Learned estimates of DFT results for known or invented materials (not calculations)

Within ML-r²SCAN, hexagonal ZrCr6Ge6 in P6/mmm is found to have a predicted bandgap of 0.00 eV.
The (11-20) surface plane of hexagonal Na9La2As5 in P6_3mc was studied in ML-r²SCAN, where its ionization potential equals 2.72 eV.